Estimated by a model fitted to DFT

Crystal  Method  Remark  Work of separation [J/m^2]
hexagonal Pt2Si3 (10-10)/cubic CoAl (100) junction  surrogate r2SCAN+rVV10  -  4.93
cubic Cu (111)/orthorhombic PtF4 (100) junction  surrogate r2SCAN+rVV10  this method failed a lab check: work of separation  1.64
tetragonal Sr2ZnN2 (001)/monoclinic Pb2O3 (100) junction  surrogate r2SCAN+rVV10  -  1.03
I4/mmm WSi2(110) on R3m InSe(0001)  surrogate r2SCAN+rVV10  this method failed a lab check: work of separation  0.67
orthorhombic Ag3Sn (001)/cubic PrMg (100) junction  surrogate r2SCAN+rVV10  -  2.14
cubic Pd (100)/rhombohedral Sb2Te3 (0001) junction  surrogate r2SCAN+rVV10  this method failed a lab check: work of separation  1.79
cubic Pd (110)/cubic Ba3SnO (110) junction  surrogate r2SCAN+rVV10  -  2.62
tetragonal SrGa4 (112)/cubic VN (100) junction  surrogate r2SCAN+rVV10  -  1.01
cubic Na2O (111)/trigonal SrMg2As2 (0001) junction  surrogate r2SCAN+rVV10  -  0.75
cubic TmIn3 (110)/hexagonal Re (0001) junction  surrogate r2SCAN+rVV10  -  2.94
P63/mmc Cd(0001) on R-3m SmSI(0001)  surrogate r2SCAN+rVV10  this method failed a lab check: work of separation  0.29
Y (0001)/zircon-structured ZrSiO4 (100)  surrogate r2SCAN+rVV10  this method failed a lab check: a work of adhesion's change between two substrates  1.91
CuPd (110)/Si-ended FeSi-structured CoSi (111)  surrogate r2SCAN+rVV10  this method has passed no lab check, and failed one on pairs that react  3.55
P4/nmm ZrSiSe(001) on C2/m TaSb2(10-1)  surrogate r2SCAN+rVV10  -  0.46
Cu (111)/orthorhombic perovskite-structured NaTaO3 (001)  surrogate r2SCAN+rVV10  this method failed a lab check: a work of adhesion's change between two substrates  0.8
I4/mcm Hf2Si(001) on I-42d AgInTe2(001)  surrogate r2SCAN+rVV10  this method failed a lab check: work of separation  2.55
Pm-3m TmIn3(100) on P-6m2 MoP(10-10)  surrogate r2SCAN+rVV10  -  2.56
Hf (0001)/TiSi2 (010) (C49 type)  surrogate r2SCAN+rVV10  this method has passed no lab check, and failed one on pairs that react  3.9
tetragonal YSi2 (101)/cubic GdSb (100) junction  surrogate r2SCAN+rVV10  -  1.41
rhombohedral KLaO2 (0001)/cubic GaP (111)A junction  surrogate r2SCAN+rVV10  -  0.41
R-3m Bi(01-12) on Fd-3m PrMg2(110)  surrogate r2SCAN+rVV10  -  1.72
cubic Ir (111)/cubic GaN (111)B junction  surrogate r2SCAN+rVV10  this method failed a lab check: work of separation  2.88
Fm-3m Au(110) on C2/c LuNbO4(110)  surrogate r2SCAN+rVV10  this method failed a lab check: work of separation  0.85
R-3 La4Ti3O12(10-14) on R-3m NaTmS2(10-14)  surrogate r2SCAN+rVV10  -  0.89